A fitted model's guesses for real and hypothetical materials:

Task: estimate the ML-r2SCAN result for In2Mo2Zn [C2/m, no. 12].
Answer: Debye-averaged speed of sound 2.73 km s⁻¹